Surrogate-model predictions

compound  symmetry  case  method  remark  result
HfZrO4  Pc  C on Zr's site next to Ta on Hf's site, an ordered alloy  ML-estimated HSE06  shallow levels aren't counted  location of ε(+4/+3) above the valence band edge 0.45 eV
diamond  -  nearest-neighbor pair of substitutional Ti on the C sublattice and Be in place of one C atom  surrogate HSE06  shallow levels aren't counted  ε(0/-1) − E_V 3.09 eV
monoclinic HfO2  P21/c  complex of Mn in place of one Hf atom and a Sc atom occupying a Hf site  ML-HSE06  shallow levels aren't counted  0/-1 ionization level above the VBM 1.35 eV
silicon  -  Li in an interstitial position paired with vanadium in an interstitial position  surrogate DFT-HSE06  shallow levels aren't counted  (+/0) CTL above the VBM 0.89 eV
4H-SiC  -  Zn atom occupying a Si site beside B substituting for C  ML-estimated HSE06  shallow levels aren't counted  0/-1 ionization level above the VBM 0.49 eV
wurtzite AlN  -  C on N's site next to Sn on Al's site  ML-predicted HSE06  shallow levels aren't counted  transition level above valence band (+1/0) 0.91 eV